Machine-learned estimates follow: all values approximate what the named method would give, and none is a calculation or measurement. Some random noise has been added.

In the case of a cluster of one Si and three As substituted next to a vacancy in germanium (remark: all defects neutral), the total binding energy from surrogate HSE06 is about 4.6 eV.
The defect-pair binding energy obtained with surrogate HSE06 for the nearest-neighbour configuration of Li substituting for Si and Ti substituting for Si in Si (remark: all defects neutral) is 2.5 eV.
Our surrogate HSE06 estimate of the pairing energy (isolated neutral defects minus neutral pair, positive if bound) for a defect pair in Ge with one C atom in an interstitial position next to the Mn-on-Ge substitution is 3.0 eV.
At the surrogate HSE06 level, the defect binding energy (pair and separate parts all uncharged, positive means bound) for the first-neighbour pair formed by one In atom in place of a host Ge atom and one Al atom in place of a host Si atom in SiGe, ordered as zinc blende (the real alloy is random) is about 0.1 eV.
For reference, the surrogate HSE06 pair binding energy for the 1NN complex of a single Zr interstitial with Bi on the Ge sublattice in germanium (remark: all defects neutral) is 0.5 eV.
Going by surrogate HSE06, the neutral binding energy (referenced to the two isolated neutral defects, positive if pairing is favoured) for germanium containing a single Li atom replacing Ge and Pd at a site normally held by Ge as nearest neighbours should be about 1.0 eV.
With the surrogate HSE06 functional, the neutral complex binding energy for an interstitial Nb atom with the N interstitial as its nearest neighbour in germanium works out to 2.45 eV.
For a defect pair in silicon with interstitial Co next to the Ta_i defect, the pair binding energy (energy of the isolated neutral defects minus that of the neutral pair) expected from surrogate HSE06 is 1.6 eV.
With surrogate HSE06, the sequential binding energy (energy with which the preformed neutral cluster holds one further neutral interstitial) for a single F interstitial added to a vacancy decorated with four B on adjacent substitutional sites in Ge is 3.2 eV.
In this work, the neutral-pair binding energy (positive when the pair is more stable than its separate neutral parts) for a defect pair in silicon with the Zn_i defect next to an interstitial B atom at the surrogate HSE06 level is 1.84 eV.
